Estimates for ideal, clean interfaces

P4/nmm LaOF(101) on Fdd2 Ag2O3(110); surrogate r2SCAN+rVV10; W_sep: 1.67 J m⁻²
HfSi2 (111)/Ru (0001) interface; surrogate r2SCAN+rVV10 (remark: this method has passed no lab check, and failed one on pairs that react); W_sep: 4.78 J m⁻²
LiF (001)/CuZn (110) interface; surrogate r2SCAN+rVV10 (remark: this method failed a lab check: a work of adhesion's change between two substrates); W_sep: 0.34 J m⁻²
B2 HoRh (110) on top of orthorhombic SiS2 (100); surrogate r2SCAN+rVV10 (remark: this method failed a lab check: work of separation); W_sep: 1.23 J m⁻²
hexagonal SrCuAs (10-10) on top of cubic InAs (110); surrogate r2SCAN+rVV10; W_sep: 0.73 J m⁻²
half-Heusler VFeSb (110) on top of cubic Ag3PO4 (110); surrogate r2SCAN+rVV10; W_sep: 2.01 J m⁻²
Cmce CoGe2(110) on Immm Li2PdO2(001); surrogate r2SCAN+rVV10 (remark: this method failed a lab check: work of separation); W_sep: 0.94 J m⁻²
tetragonal Hf2Si (101) on top of hexagonal Zr (0001); surrogate r2SCAN+rVV10; W_sep: 3.61 J m⁻²
cubic ZrN (100) on top of tetragonal SnO2 (101); surrogate r2SCAN+rVV10 (remark: this method failed a lab check: work of separation); W_sep: 2.9 J m⁻²
hexagonal VP (10-10) on top of cubic ZrRu (110); surrogate r2SCAN+rVV10; W_sep: 3.6 J m⁻²
La2O3 (0001)/Pt3Sn (111) interface; surrogate r2SCAN+rVV10 (remark: this method failed a lab check: a work of adhesion's change between two substrates); W_sep: 1.15 J m⁻²
marcasite-type CuSe2 (101) on top of cubic AuZn (110); surrogate r2SCAN+rVV10; W_sep: 0.97 J m⁻²
orthorhombic MoP2 (010) on top of tetragonal TiGa3 (112); surrogate r2SCAN+rVV10; W_sep: 1.96 J m⁻²
cubic NiMnSb (111) on top of hexagonal SrPd5 (10-10); surrogate r2SCAN+rVV10; W_sep: 3.92 J m⁻²
orthorhombic Mo2C (010) on top of monoclinic ZrSe3 (001); surrogate r2SCAN+rVV10 (remark: this method failed a lab check: work of separation); W_sep: 1.9 J m⁻²
cubic Na2Se (111) on top of orthorhombic BaMgF4 (010); surrogate r2SCAN+rVV10; W_sep: 0.5 J m⁻²